Estimates, from a fitted model

Columns: ML-estimated formation enthalpy [eV per atom]; ML-estimated polycrystalline bulk modulus [GPa]; ML-estimated mean atomic volume [Å³ per atom]; ML-estimated thermal conductivity [W m⁻¹ K⁻¹]; ML-estimated melting point [K]
Rb3BN2: -0.55 29 22.9 1.55 894
Ta0.8Nb0.2C0.996: -0.74 340 10.95 47.5 3900
Sr1.724F2.447Br0.9Mn0.1: -3.73 61 18.68 1.85 1312
GaAsF6: -2.37 17 13.74 2.04 557
YbB3H12: -0.28 20 9.94 3.83 555
Pb5Cr3S11: -0.64 39 22.5 0.92 1193
Cu2CrO5: -1.23 54 12.42 2.39 1067
CdH8Cl2S4: -0.43 13 15.85 1.08 450
Ia-3d Pd3Nd2(SiO4)3: -2.60 120 12.56 4.15 1677
LaSn0.25Ru4.75: -0.04 180 17.10 10.2 1874
CoH2WO5 (C2/c, no. 15): -1.61 77 10.18 2.39 1027
SrLi3N2: -0.55 60 13.04 4.11 1148
Fe5Y3Se12: -1.03 42 22.6 2.29 1309
SeI4: 0.03 10 40.2 0.62 382
K1.92Cs0.08ReBr6: -1.20 15 31.8 0.64 833
LaPt4: -0.71 180 18.52 22.2 2232
C6S2F4: -0.51 10 14.18 2.58 470
TiPrO4: -3.45 170 12.46 2.42 1902
Y2N: -1.31 100 20.4 18.3 2103
H4ISe2ClO8: -0.69 21 13.40 1.03 493
NdSbO4 (neodymium orthoantimonate): -2.66 140 13.46 4.78 1990
CdC3Cl14: -0.52 9 26.3 0.95 288
NiRb2F4: -2.71 45 16.47 2.20 1180
OsSn2: -0.01 140 20.1 19.2 1551